# Values estimated by a neural network for known or invented materials (not simulated directly)

Q: What does ML-DFT (r2SCAN) give for CaSi2 (calcium silicide) [P6/mmm, no. 191]?
A: The mean linear CTE at 300 K is 19.9 ppm/°C.

Q: What does ML-r²SCAN, quasi-harmonic to first order give for Rb2Mo2O7 (rubidium molybdenum oxide) [Ama2, no. 40]?
A: The mean linear thermal expansion coefficient at 300 K from r2SCAN is 22.6 ppm/°C.

Q: What does ML-r²SCAN, quasi-harmonic to first order give for BeGaYO4 (beryllium gallium yttrium oxide) [R-3, no. 148]?
A: The mean linear thermal expansion coefficient at 300 K from r2SCAN is 3.1 ppm/°C.

Task: estimate the ML-r²SCAN, quasi-harmonic to first order result for Sc10Si3P3 [P-62m].
Answer: mean linear thermal expansion coefficient at 300 K from r2SCAN 10.3 ppm/°C

Task: estimate the ML-r²SCAN, quasi-harmonic to first order result for ScB (scandium boride) [Cmcm, no. 63].
Answer: mean linear thermal expansion coefficient at 300 K from r2SCAN 7.9 ppm/°C

Task: estimate the ML-DFT (r2SCAN) result for HfAg2Sn2 intermetallic [I4/mmm, no. 139].
Answer: mean linear CTE at 300 K 17.1 ppm/°C

Q: What does ML-r²SCAN+rVV10, quasi-harmonic to first order give for Sn2O(ReO3)(ReO4) [C2/c]?
A: The mean linear thermal expansion coefficient at 300 K from r2SCAN is 6.8 ppm/°C.

Q: What does ML-r²SCAN, quasi-harmonic to first order give for Zn15Ga3Sb2Rh2 [P3m1, no. 156]?
A: The mean linear thermal expansion coefficient at 300 K from r2SCAN is 18.7 ppm/°C.

Q: What does ML-DFT (r2SCAN) give for TeSi2 [I41/amd, no. 141]?
A: The mean linear CTE at 300 K is 8.0 ppm/°C.

Q: What does ML-r²SCAN, quasi-harmonic to first order give for Ti9GaSn2 [R-3m]?
A: The mean linear thermal expansion coefficient at 300 K from r2SCAN is 9.5 ppm/°C.

Task: estimate the ML-DFT (r2SCAN) result for Cr [Im-3m, no. 229].
Answer: mean linear CTE at 300 K 11.1 ppm/°C

Task: estimate the ML-r²SCAN, quasi-harmonic to first order result for Ca4CoNi intermetallic [Pmc21, no. 26].
Answer: mean linear thermal expansion coefficient at 300 K from r2SCAN 16.7 ppm/°C